Surrogate-model predictions

ML-r2SCAN gives Br interstitial in charge state -1 in fluorite CaF2 a kinetic barrier to long-range diffusion of 0.73 eV. ML-predicted HSE06 gives Ti atom at an interstitial site carrying total charge 0 in zircon, ZrSiO4 a migration barrier of 0.7 eV. ML-r2SCAN gives interstitial Ge diffusion in BeO in P63mc (wurtzite, charge +2) a migration barrier of 1.67 eV. estimated HSE06 predicts that vacancy-assisted In on Zn sites (with V_Zn) in charge state -1 in wurtzite ZnO has a migration enthalpy of 1.26 eV. estimated HSE06 gives the As interstitial [+5] in ZrO2 in P42/nmc (tetragonal) a migration enthalpy of 2.72 eV. ML-estimated r2SCAN gives vacancy-mediated hafnium diffusion in C in Fd-3m (diamond-cubic, on C's site, paired with a vacancy of C, charge -1) a migration barrier of 8.84 eV. surrogate r2SCAN predicts that interstitially diffusing Ru in the +2 charge state in WSe2 (bulk 2H) has a long-range migration barrier of 1.47 eV. ML-predicted r2SCAN predicts that interstitial Sn [+2] in rhombohedral YOF has a migration barrier of 1.75 eV. estimated r2SCAN predicts that interstitial Be atoms [+2] in GaP in F-43m (zinc-blende) has a migration energy of 0.78 eV. surrogate r2SCAN gives Co(i)(+3) in La2O3 (hexagonal) a migration barrier of 1.37 eV. estimated HSE06 predicts that Au migration by the interstitial mechanism in HfSiO4 in I41/amd (zircon-type, charge 0) has a migration enthalpy of 0.33 eV. estimated r2SCAN gives mobile interstitial Fe carrying total charge +2 in LiTaO3 (rhombohedral) a migration barrier of 1.64 eV. surrogate HSE06 predicts that Si interstitial with charge +2 in ZnS (zinc-blende) has a hopping barrier for long-range diffusion of 0.97 eV. ML-estimated r2SCAN predicts that Zn on interstitial sites carrying total charge 0 in Al2O3 (corundum) has a long-range migration barrier of 1.45 eV. ML-r2SCAN predicts that In_i [+3] in CdTe (zinc-blende) has an activation energy for migration of 0.95 eV. ML-predicted r2SCAN gives P_int(+1) in In2O3 (bixbyite) a migration enthalpy of 1.54 eV.